Rough figures, taken from calculations and perturbed at random.

Our approximate r²SCAN+rVV10 with HSE06 band edges estimate of the Schottky barrier Φp for Pm-3m LaCd(110) on R-3m RbNdO2(10-14) (remark: this method failed a lab check: a barrier's change between two metals on one substrate; 4f levels left out) is about 4.1 eV.
The approximate r²SCAN+rVV10 with HSE06 band edges functional places the Schottky barrier Φp for Ta2Se/monolayer α-In2Se3 (tetrahedral In down) (remark: this method failed a lab check: a barrier's change between two contacts, against spectra) at about 0.48 eV.
Modelling the ScAs/AlAs(110) contact (remark: this method failed a lab check: a barrier's change between two contacts on one III–V crystal; this method failed a lab check: a barrier's change between two nitrides or other such compounds on Si or Ge) with approximate r²SCAN with HSE06 band edges, one finds that the Schottky barrier Φp is 0.77 eV.
In the approximate r²SCAN with hybrid band edges description of amorphous Zr0.6La0.4O1.1N0.47 on top of GaN (remark: a learned potential made the glass), the hole barrier from GaN into Zr0.6La0.4O1.1N0.47 is -0.70 eV.
System: the Os/4H-SiC(0001) contact (remark: this method failed its lab check); functional: approximate r²SCAN with HSE06 band edges; Schottky barrier Φp: about 0.68 eV.
The approximate r²SCAN with hybrid band edges number for the hole barrier from WSe2 into Si0.6Zn0.4O1.6 of amorphous Si0.6Zn0.4O1.6 on monolayer WSe2 (remark: a learned potential made the glass; this method failed its lab check) is 4.2 eV.
Here the Schottky barrier Φp for the Fe/β-Ga2O3(010) contact (remark: this method failed its lab check) is given by approximate r²SCAN with HSE06 band edges as 3.36 eV.
Turning to PdCoO2(0001) on a CdAs2(110) substrate (remark: this method failed a lab check: a barrier's change between two metals on one substrate), the approximate r²SCAN+rVV10 with HSE06 band edges Schottky barrier Φp amounts to 1.39 eV.
Approximate r²SCAN+rVV10 with HSE06 band edges predicts the Schottky barrier Φp for Ag(100)/monolayer BiOBr (remark: this method failed a lab check: a barrier's change between two contacts, against spectra) to be about 3.7 eV.
Result for the PdPb2/Ge(111) contact (remark: this method failed its lab check), approximate r²SCAN with HSE06 band edges level, Schottky barrier Φp: 0.50 eV.
Approximate r²SCAN with HSE06 band edges Schottky barrier Φp for the ZrRuSi/Ge(111) contact (remark: this method failed its lab check): 0.1 eV.
In the approximate r²SCAN with HSE06 band edges description of the Au5Sn/4H-SiC(000-1) contact (remark: this method failed its lab check), the Schottky barrier Φp is about 2.17 eV.
With the approximate r²SCAN with hybrid band edges functional, the hole barrier from WSe2 into Si0.6Al0.4O1.8 for amorphous Si0.6Al0.4O1.8 on top of monolayer WSe2 (remark: a learned potential made the glass; this method failed its lab check) works out to 5.2 eV.
For the Schottky barrier Φp for the Rh2P/4H-SiC(000-1) contact (remark: this method failed its lab check), the approximate r²SCAN with HSE06 band edges value is about 1.9 eV.
The approximate r²SCAN+rVV10 with HSE06 band edges Schottky barrier Φp for Pd(111) on a hexagonal BN(0001) substrate (remark: this method failed a lab check: a barrier's change between two metals on one substrate) is about 2.7 eV.
If approximate r²SCAN+rVV10 with HSE06 band edges is used for Pbcn Mo2C(010) on R-3c Ga2O3(10-11) (remark: this method failed a lab check: a barrier's change between two metals on one substrate), the resulting Schottky barrier Φp is 4.7 eV.
Here the Schottky barrier Φp for the VNi2/α-Ga2O3(11-20) contact (remark: this method failed its lab check) is given by approximate r²SCAN with HSE06 band edges as about 3.8 eV.
